Surrogate-model predictions for materials that may not exist.

| compound | symmetry | system | functional | remark | result |
|---|---|---|---|---|---|
| Fr2Mg4AlAsS5 | Pm | temperature: 300 | ML-r²SCAN+rVV10 | - | isotopically pure average lattice thermal conductivity at room temperature (r2SCAN, BTE) 1.3 W/(m·K) |
| amorphous Sr65As35 oxide | - | - | ML-r2SCAN meta-GGA | a learned potential made the glass | formation energy E_f -2.7 eV/atom |
| Rb2NaGaO3 | C2/m | (001) surface, from the bulk band edges | ML-r2SCAN meta-GGA | - | ionization potential (IP) 3.5 eV |
| amorphous Al45La34Si11Au10 oxide | - | - | ML-r2SCAN meta-GGA | a learned potential made the glass | formation energy E_f -3.2 eV/atom |